Estimated by a model fitted to DFT

Na on Al's site next to interstitial Fe in theta-Al2O3 (space group C2/m) was studied in ML-estimated HSE, where its binding energy (positive if they attract) (Na_Al(0) + Fe_i(+2) → Na_Al–Fe_i(+2)) equals 2.42 eV.